# Values estimated by a neural network for known or invented materials

compound, symmetry, system, theory, remark, result
Fr2MnTiS4, Fddd, (012) surface, ML-r2SCAN, -, surface energy 0.21 J/m²
Li2Co3NbO8, P4_332, -, ML-r2SCAN+rVV10, -, estimated bandgap energy 1.72 eV
Ti2Pd3 contact on CdS(000-1), -, -, ML-r2SCAN, -, interfacial energy σ -0.14 J/m²
amorphous Ti46Ga47Ge7 oxide, -, -, ML-r2SCAN+rVV10, a learned potential made the glass, formation energy -2.62 eV per atom
ZrMn14Te23, C2/m, -, ML-r2SCAN+rVV10, -, formation enthalpy -0.49 eV per atom
Mg2In5Se3F13, P-1, -, ML-HSE06, -, estimated bandgap energy 2.42 eV
CsAlP2SeS6, C2, -, ML-r2SCAN and r2SCAN+rVV10, -, εs 7.2
amorphous Al2O3 covered by LuBe, -, -, ML-r2SCAN, a learned potential made the glass; this method failed a lab check, effective work function 3.41 eV
Y15TmHfGe13, P31m, -, ML-r2SCAN, -, plasma frequency 1.18 eV
Ge3O3N2, Cmc21, -, ML-HSE06, -, estimated bandgap energy 4.20 eV
HfTeO5, P21/c, -, ML-HSE06, -, estimated bandgap energy 3.97 eV
Mg4Mn3Zn8S15, P-3, -, ML-r2SCAN, -, conduction-band effective mass 0.42 m_e
cubic PrHg(100) contact on cubic Cu3NbS4(100), -, -, ML-r2SCAN+rVV10 with HSE06 band edges, this method failed a lab check; 4f levels left out, electron injection barrier 0.70 eV
cubic NiSi2(110)/rhombohedral Cs2O(0001) stack, -, -, ML-r2SCAN+rVV10, this method failed a lab check, work of interfacial separation 0.56 J/m²
glassy Ti0.39Ge0.33Ga0.28Ox, -, -, ML-r2SCAN+rVV10, a learned potential made the glass, mass density 4.24 g/cm³
BiInO3–LaScO3 heterointerface on a (001) PrScO3 substrate, -, -, an ML model of a dielectric-dependent hybrid + SOC, this method failed a lab check, valence band offset of BiInO3 with respect to LaScO3 0.84 eV
NaBa2MnH6, Fm-3m, -, ML-r2SCAN, -, hole effective mass 13.6 m_e
ZnTe–Cd0.4375Mg0.5625Se0.75Te0.25 heterointerface on a (110) Hg0.5Mg0.5Se substrate, -, -, ML-HSE06 + SOC, this method failed a lab check, valence band offset of ZnTe with respect to Cd0.4375Mg0.5625Se0.75Te0.25 0.88 eV
Si4Ag8Mo8As9Se3, P-62m, (0001) surface, ML-r2SCAN+rVV10, -, surface energy 0.78 J/m²
P-3m1 Hf2N2S(0001) on P-31m CaSb2O6(10-11), -, -, ML-r2SCAN+rVV10, this method failed a lab check, work of interfacial separation 1.47 J/m²
CuCe2N3, Cc, (001) face, ML-r2SCAN, -, surface energy 1.26 J/m²
ZrW2 on Ge(001), -, -, ML-r2SCAN with HSE06 band edges, this method failed a lab check, electron injection barrier 0.42 eV
Ta5Rh, C2/m, -, ML-r2SCAN+rVV10, -, modulus of rigidity (G) 88 GPa
Al2Ge4O11, P-1, T = 300 K, ML-r2SCAN+rVV10, -, lattice thermal conductivity κ_pure of isotopically pure material 6.5 W/m-K